ML estimates for materials that may not exist (not first-principles results).

Calculations on NbSe2Ta3 [Cmmm, #65] with ML-r2SCAN yield an estimated energy gap of 0.0 eV.

Calculations on AgCo2Al3 [P-3m1] with ML-r2SCAN yield an estimated energy gap of 0.0 eV.